Surrogate-model predictions

cubic RbBr (100) covered by rhombohedral TlBiS$_2$ (0001) | estimated r2SCAN+rVV10 | work of separation W$_{sep}$ 0.18 J/m²
Bi (0001)/V$_2$C (111) (ζ-Fe2N structure) interface | estimated r2SCAN+rVV10 (remark: this method has passed no lab check, and failed one on pairs that react) | work of separation W$_{sep}$ 1.68 J/m²
Ru(0001) on BaF2(110) (fluorite structure) | estimated r2SCAN+rVV10 (remark: this method failed a lab check: a work of adhesion's change between two substrates) | work of separation W$_{sep}$ 0.5 J/m²
cubic Au (111) covered by orthorhombic NiGe (011) | estimated r2SCAN+rVV10 | work of separation W$_{sep}$ 2.05 J/m²
P-3m1 Ge2As2Te5(0001) on P63mc CdS(0001)B | estimated r2SCAN+rVV10 | work of separation W$_{sep}$ 0.42 J/m²
tetragonal CoPt (001) covered by cubic LaBi (100) | estimated r2SCAN+rVV10 | work of separation W$_{sep}$ 2.51 J/m²
Pm-3m ErMg(110) on I41/amd Mo2N(100) | estimated r2SCAN+rVV10 | work of separation W$_{sep}$ 3.02 J/m²
tetragonal InGaSb$_2$ (001) [zincblende (100)] covered by cubic Ca$_4$Al$_6$O$_{13}$ (100) | estimated r2SCAN+rVV10 | work of separation W$_{sep}$ 0.77 J/m²
rhombohedral KNO$_3$ (11$\bar{2}$0) covered by hexagonal Sr (10$\bar{1}$1) | estimated r2SCAN+rVV10 (remark: this method failed a lab check: work of separation) | work of separation W$_{sep}$ 1.2 J/m²
InSe (0001) [P6$_3$/mmc] covered by hexagonal MgB$_2$ (10$\bar{1}$0) | estimated r2SCAN+rVV10 (remark: this method failed a lab check: work of separation) | work of separation W$_{sep}$ 1.02 J/m²
orthorhombic SrCaSi (001) covered by orthorhombic Cu$_3$Al (001) | estimated r2SCAN+rVV10 (remark: this method failed a lab check: work of separation) | work of separation W$_{sep}$ 1.97 J/m²
cubic V3Sn (100) deposited on cubic K2PtCl6 (100) | estimated r2SCAN+rVV10 (remark: this method failed a lab check: work of separation) | work of separation W$_{sep}$ 1.76 J/m²
cubic Ir$_2$P (110) covered by hexagonal Cd (10$\bar{1}$0) | estimated r2SCAN+rVV10 | work of separation W$_{sep}$ 2.44 J/m²
orthorhombic Ta$_5$B$_6$ (010) covered by cubic Mo$_3$Ge (100) | estimated r2SCAN+rVV10 | work of separation W$_{sep}$ 4.25 J/m²
monoclinic LuTaO$_4$ (010) covered by orthorhombic YF$_3$ (010) | estimated r2SCAN+rVV10 | work of separation W$_{sep}$ 0.99 J/m²
Cmcm TaB(111) on Ibam V6Si5(011) | estimated r2SCAN+rVV10 | work of separation W$_{sep}$ 3.95 J/m²
tetragonal PtS (101) covered by orthorhombic SrY$_2$O$_4$ (001) | estimated r2SCAN+rVV10 | work of separation W$_{sep}$ 1.18 J/m²
orthorhombic CoGe$_2$ (111) covered by hexagonal LaZn$_5$ (10$\bar{1}$0) | estimated r2SCAN+rVV10 | work of separation W$_{sep}$ 2.39 J/m²
cubic NbRuSb (110) covered by cubic K$_2$S (110) | estimated r2SCAN+rVV10 | work of separation W$_{sep}$ 1.02 J/m²
Pm-3m YbPd(111) on P-3m1 CaMg2Bi2(0001) | estimated r2SCAN+rVV10 (remark: this method failed a lab check: work of separation) | work of separation W$_{sep}$ 2.38 J/m²
cubic MgTe$_2$ (100) covered by tetragonal ZrS (001) | estimated r2SCAN+rVV10 (remark: this method failed a lab check: work of separation) | work of separation W$_{sep}$ 0.49 J/m²
tetragonal TaRu (101) covered by hexagonal VB$_2$ (10$\bar{1}$2) | estimated r2SCAN+rVV10 | work of separation W$_{sep}$ 4.47 J/m²
cubic TmN (100) covered by cubic ThTe (100) | estimated r2SCAN+rVV10 (remark: this method failed a lab check: work of separation) | work of separation W$_{sep}$ 2.36 J/m²
Fm-3m Co(111) on P63/mmc Ti3SiC2(0001) | estimated r2SCAN+rVV10 | work of separation W$_{sep}$ 4.98 J/m²